Neural-network predictions for known or invented materials (not calculations).

formula; theory; remark; Vth shift [V]
amorphous SiO2/HfO2 stack with an oxide layer whose cations are 75% technetium and 25% gallium; ML-DFT-r2SCAN; "a learned potential made the glass; this method failed a lab check; the HfO2 is largely crystalline"; -0.117
amorphous SiO2/HfO2 stack with an oxide layer whose cations are 50% aluminum and 50% titanium; ML-DFT-r2SCAN; "a learned potential made the glass; this method failed a lab check; the HfO2 is largely crystalline"; 0.081
amorphous SiO2/HfO2 with a dipole layer of Ho oxide; ML-DFT-r2SCAN; "a learned potential made the glass; this method failed a lab check; the HfO2 is largely crystalline"; -0.340
amorphous SiO2/HfO2 stack with an oxide layer whose cations are 75% barium and 25% thorium; ML-DFT-r2SCAN; "a learned potential made the glass; this method failed a lab check; the HfO2 is largely crystalline"; -1.148